| compound | symmetry | system | theory | remark | result |
|---|---|---|---|---|---|
| F2 H4 O2 S7 | #131 | - | ML-r2SCAN+rVV10 | - | effective mass of electrons 1.9 m0 |
| Lu₃Si₅/AlGaN₂(101̄0) stack | - | - | ML-DFT (r2SCAN) | - | interface energy E_int 0.2 J/m^2 |
| ZrSiS–ML InSe interface | - | - | ML-r2SCAN+rVV10 with HSE06 band edges | this method failed a lab check | φBn 0.7 eV |
| B1 N1 | #216 | Mg-on-B substitution | ML-hybrid DFT (HSE06) | further charges may be stable | transition level ε(0/+) measured from the VBM 0.1 eV |
| WSb2 | P63/mmc | Sb and W on each other's sites, charge: 0 | ML-r2SCAN+rVV10 | - | close anti-site pair energy 3.8 eV |
| Rh5 Sb5 V4 | #82 | - | ML-DFT (r2SCAN) | - | effective mass of electrons 1.2 m0 |
| amorphous Si₀.₈₉₁C₀.₁₀₉:H (36 at.% H, 1.803 g/cc) | - | - | ML-r2SCAN+rVV10 | a learned potential made the glass | formation energy 0.2 eV per atom |
| Mn3 Ni11 O16 | #12 | - | ML-r2SCAN+U | - | estimated band gap 1.1 eV |
| amorphous Ba0.6Sc0.4O1.2 on monolayer MoTe2 | - | - | ML-r2SCAN with hybrid band edges | a learned potential made the glass; this method failed a lab check | conduction band offset (CBO, Ba₀.₆Sc₀.₄O₁.₂ relative to MoTe₂) 2.9 eV |
| amorphous Hf0.8Ho0.2O1.63N0.18 on Si | - | - | ML-r2SCAN with hybrid band edges | a learned potential made the glass; this method failed a lab check; 4f levels left out | conduction band offset (CBO, Hf₀.₈Ho₀.₂O₁.₆₃N₀.₁₈ relative to Si) 1.4 eV |
| Na5SrLiAgBr9 | P-1 | - | ML-r2SCAN and r2SCAN+rVV10 | - | static k value 9 |
| Pm-3m TiRu(110) on Fd-3m ZnAl2S4(110) | - | - | ML-r2SCAN+rVV10 with HSE06 band edges | this method failed a lab check | φBn 0.9 eV |